LaIn3S6 [P21/m]
functional: ML-r²SCAN+rVV10
formation energy: -1.2 eV/atom

In31AuTe16Se32 [No. 8]
functional: ML-r²SCAN+rVV10
bulk modulus: 20 GPa

Pd12In3MgHf16 [No. 59]
functional: ML-r2SCAN
plasma frequency: 2.7 eV

cubic ScB12(111)/cubic FeNi3(111) interface
functional: ML-r²SCAN+rVV10
remark: this method failed a lab check
work of separation: 5.4 J/m²